Estimates, from a fitted model

Columns: ML-estimated bulk modulus B [GPa]; ML-estimated highest phonon frequency [cm⁻¹]; ML-estimated enthalpy of formation ΔH_f [eV/atom]
Rb2Cu5As4: 43.1 234 -0.27
CsGaSiO4: 46.7 1032 -2.71
LaTiSiB4: 160 850 -0.75
Gd2Si2Te7: 30.6 420 -0.82
MnSiAu2: 123 235 -0.16
Al2Te2Se: 31.2 399 -0.81
AgS2: 59 481 -0.09
Sb5.96Mo3Te1.04: 112 270 -0.16